Estimates, from a fitted model

Columns: ML-estimated Debye characteristic temperature [K]; ML-estimated bulk modulus [GPa]; ML-estimated volume per atom [Å³/atom]
AlMgLa: 309 49.7 26.2
Li0.3Ta0.95P0.05S2: 263 75 18.46
Ti2AlC0.48N0.52: 736 156 13.39
S0.01Te0.99: 151 19.3 34.1
Rh3TbSi (space group Pm-3m, cubic): 337 167 15.70
Cu9Mg2La: 305 94 15.02
ZnF: 287 60 13.76
AlBa2: 141 17.0 43.1